Estimates, from a fitted model

Columns: ML-estimated electron affinity χ [eV]; ML-estimated thermal conductivity [W/(m K)]; ML-estimated melting point [K]; ML-estimated shear modulus G [GPa]
potassium sodium lithium antimonide K2NaLi6Sb3 = 1.93 2.07 1100 17
CeGa5H12Se2Br3 = 3.25 1.53 520 8
thallium(III) chloride = 5.48 0.77 440 6.1
FeF = 2.89 7.3 1300 33
CH6NSn0.92Te0.08Cl3 (space group Pc, monoclinic) = 3.76 0.90 420 5.7
Cs-Ag compound CsAg = 1.68 1.64 580 4.5
PdTl2SiSe4 = 4.55 0.57 960 11
lithium cadmium boride LiCd0.06B2.94 = 3.37 19.7 1800 90
europium lithium antimonide EuLi3Sb2 = 3.15 2.50 1300 27
PdLi6CNCl3 = 2.41 1.77 920 18
CH6SInI3 = 3.35 0.96 450 4.8
CdH8C2Se2Br2N4 = 2.80 1.03 540 6.4
nickel bismuth sulfide NiBi2S4 = 4.08 1.09 1100 22
iron cobalt selenide Fe0.6Co0.4Se = 4.44 2.74 1200 23
calcium copper tin sulfide CaCu2SnS4 = 3.82 1.59 1200 19
GeH20CN3F11 = 1.58 1.10 320 7.0